Estimated by a model fitted to DFT

film of iridium(111) (Fm-3m) on tantalum monoboride (111) (Cmcm)
functional: ML-predicted r2SCAN+rVV10
separation work: 5.42 J m⁻²

gallium(010)/Si-terminated W5Si3-type pentamolybdenum trisilicide (110)
functional: ML-predicted r2SCAN+rVV10
remark: this method has passed no lab check, and failed one on pairs that react
ideal work of separation (W_sep): 1.96 J m⁻²

film of ruthenium diselenide (100) (Pa-3) on lithium sulfide (110) (Fm-3m)
functional: ML-predicted r2SCAN+rVV10
separation work: 0.55 J m⁻²

osmium(0001)/BaO-terminated cubic perovskite-type barium zirconate (001)
functional: ML-predicted r2SCAN+rVV10
remark: this method failed a lab check: a work of adhesion's change between two substrates
ideal work of separation (W_sep): 0.73 J m⁻²

film of Zr5Si3(0001) (P6_3/mcm) on neodymium oxyselenide (0001) (P-3m1)
functional: ML-predicted r2SCAN+rVV10
remark: this method failed a lab check: work of separation
separation work: 1.79 J m⁻²

film of hafnium dihydride (101) (I4/mmm) on potassium chloride (100) (Fm-3m)
functional: ML-predicted r2SCAN+rVV10
remark: this method failed a lab check: work of separation
separation work: 0.26 J m⁻²

film of yttrium dihydride (110) (Fm-3m) on Ti2GaC(0001) (P6_3/mmc)
functional: ML-predicted r2SCAN+rVV10
separation work: 1.99 J m⁻²

film of Co2FeAl(111) (Fm-3m) on ZrPtGe(001) (Pnma)
functional: ML-predicted r2SCAN+rVV10
separation work: 4.53 J m⁻²

film of titanium nickel tin (100) (F-43m) on strontium zirconate (010) (Pnma)
functional: ML-predicted r2SCAN+rVV10
separation work: 1.57 J m⁻²

film of ruthenium(0001) (P6_3/mmc) on copper(I) sulfide (101) (P4_32_12)
functional: ML-predicted r2SCAN+rVV10
remark: this method failed a lab check: work of separation
separation work: 2.42 J m⁻²

film of Pt2Ge3(201) (Pnma) on Nb2Se3(10-1) (P2_1/m)
functional: ML-predicted r2SCAN+rVV10
separation work: 0.97 J m⁻²

P42/mnm TaO2(100) on Pm-3n Nb3Ge(111)
functional: ML-predicted r2SCAN+rVV10
separation work: 2.12 J m⁻²

film of lanthanum chromite (001) (Pnma) on InGaP2(112) (P-4m2) [zincblende (110)]
functional: ML-predicted r2SCAN+rVV10
separation work: 1.61 J m⁻²

film of titanium digermanide (111) (Fddd) on zirconium dichloride (0001) (R3m)
functional: ML-predicted r2SCAN+rVV10
remark: this method failed a lab check: work of separation
separation work: 0.27 J m⁻²

film of FeAl3Si2(001) (Pbcn) on iridium(100) (Fm-3m)
functional: ML-predicted r2SCAN+rVV10
separation work: 5.51 J m⁻²

film of BaZrN2(001) (P4/nmm) on barium zinc fluoride (010) (Cmc2_1)
functional: ML-predicted r2SCAN+rVV10
separation work: 0.72 J m⁻²

film of Co2MnSi(111) (Fm-3m) on copper indium diselenide (101) (I-42d)
functional: ML-predicted r2SCAN+rVV10
remark: this method failed a lab check: work of separation
separation work: 2.3 J m⁻²

film of tetrairon nitride (111) (Pm-3m) on ditantalum nitride (11-2-1) (P-31m)
functional: ML-predicted r2SCAN+rVV10
separation work: 4.25 J m⁻²

film of IrGe(011) (Pnma) on platinum(111) (Fm-3m)
functional: ML-predicted r2SCAN+rVV10
separation work: 3.21 J m⁻²

film of scandium arsenide (100) (Fm-3m) on CaAg(001) (Cmcm)
functional: ML-predicted r2SCAN+rVV10
separation work: 1.31 J m⁻²

film of lanthanum hafnate (110) (Fd-3m) on gadolinium orthogallate (100) (Pnma)
functional: ML-predicted r2SCAN+rVV10
separation work: 1.33 J m⁻²

film of platinum(111) (Fm-3m) on thorium monophosphide (100) (Fm-3m)
functional: ML-predicted r2SCAN+rVV10
separation work: 3.65 J m⁻²

Pnma Co2Si(100) on P-1 Mg2V2O7(001)
functional: ML-predicted r2SCAN+rVV10
remark: this method failed a lab check: work of separation
separation work: 1.78 J m⁻²

film of Cu3Au(110) (Pm-3m) on zinc fluoride (110) (P4_2/mnm)
functional: ML-predicted r2SCAN+rVV10
remark: this method failed a lab check: work of separation
separation work: 0.76 J m⁻²

film of osmium(0001) (P6_3/mmc) on cadmium sulfide (110) (F-43m)
functional: ML-predicted r2SCAN+rVV10
remark: this method failed a lab check: work of separation
separation work: 1.93 J m⁻²

film of dimolybdenum boride (001) (I4/mcm) on Rb2HgO2(101) (I4/mmm)
functional: ML-predicted r2SCAN+rVV10
remark: this method failed a lab check: work of separation
separation work: 0.5 J m⁻²

film of scandium monoselenide (100) (Fm-3m) on cobalt monogermanide (001) (C2/m)
functional: ML-predicted r2SCAN+rVV10
separation work: 2.57 J m⁻²

film of tungsten ditelluride (001) (Pmn2_1) on beryllium oxide (10-10) (P6_3mc)
functional: ML-predicted r2SCAN+rVV10
remark: this method failed a lab check: work of separation
separation work: 0.31 J m⁻²

Fm-3m Rh(100) on Pbcm CaNb2O4(100)
functional: ML-predicted r2SCAN+rVV10
remark: this method failed a lab check: work of separation
separation work: 2.39 J m⁻²

film of niobium(100) (Im-3m) on Y4C5(010) (Pbam)
functional: ML-predicted r2SCAN+rVV10
separation work: 3.9 J m⁻²

film of LuMg(100) (Pm-3m) on Ti2AlC(0001) (P6_3/mmc)
functional: ML-predicted r2SCAN+rVV10
separation work: 2.89 J m⁻²

film of titanium(III) oxide (0001) (R-3c) on copper(110) (Fm-3m)
functional: ML-predicted r2SCAN+rVV10
separation work: 1.99 J m⁻²